All results below come from a machine-learned surrogate that estimates what the named method would give; none is a calculation or measurement. Some random noise has been added.

The predicted neutral-state binding energy for an extra Na atom between lattice sites and a single Sc atom replacing In on neighbouring sites in zinc-blende InP, using ML-predicted HSE06, is 0.22 eV.
The pair binding energy (energy of the isolated neutral defects minus that of the neutral pair) obtained with ML-predicted HSE06 for the nearest-neighbour configuration of Cu at a site normally held by Si and an extra C atom between lattice sites in SiGe (F-43m) is 1.6 eV.
The predicted segregation energy (minimum dopant energy over interface sites minus its energy within the semiconductor) for the P-on-Si substitution located at the SiGe(001)/amorphous Al0.6Hf0.4O1.7 boundary (remark: an idealized interface; a learned potential made the glass), using ML-predicted r2SCAN, is -0.70 eV.
The ML-predicted HSE06 association energy (energy released on pairing, with all species neutral) for the nearest-neighbour configuration of substitutional Sn on the Ge site and the Re_Ge substitutional defect in SiGe is about -0.1 eV.
For an overlayer of Os(0001) on Co2Si-type Ni2Si(210) with O at an areal density of 6.4 nm^-2 at the buried interface (remark: this method has passed no lab check, and failed one on pairs that react), we find the ML-predicted r2SCAN+rVV10 relaxed separation energy per unit area to be 2.7 J/m2.
